| crystal | case | theory | remark | result |
|---|---|---|---|---|
| Co alloyed with In (T = 550 K) | - | ML-r2SCAN | - | free energy of grain boundary segregation -0.68 eV |
| BaAg$_5$ (0001) contact to ZnCr$_2$O$_4$ (110) | - | ML-r2SCAN+rVV10 with HSE06 band edges | this method failed a lab check | E$_c$ − E$_F$ at the interface 2.08 eV |
| face-centered tetragonal In | Y at infinite dilution | ML-r2SCAN | - | solution energy referenced to the solute's elemental chemical potential -1.50 eV |
| amorphous AsSb (atomic ratio As:Sb = 48:52) | - | ML-HSE06 | a learned potential made the glass | estimated bandgap energy with band tails omitted 1.32 eV |